Estimated by a model fitted to DFT

- hexagonal GaN, Li on Ga's site next to Na on Ga's site: surrogate HSE06 energy released by the reaction Li_Ga(0) + Na_Ga(0) → Li_Ga–Na_Ga(0) 1.82 eV
- zinc-blende GaAs (F-43m), nearest-neighbour configuration of the Mn_i defect and In on the Ga sublattice: ML-predicted HSE06 stabilization energy of the pair in In_Ga(0) + Mn_i(+2) → In_Ga–Mn_i(+2) 0.05 eV
- silicon, Be_i-Cu_i pair: surrogate HSE06 binding energy (positive if they attract) (Be_i(0) + Cu_i(0) → Be_i–Cu_i(0)) 0.65 eV
- anatase TiO2 (I41/amd), complex of lanthanum substituting for titanium and a Sn_Ti substitution: estimated HSE06 binding energy for La_Ti(0) + Sn_Ti(0) → La_Ti–Sn_Ti(0) -0.01 eV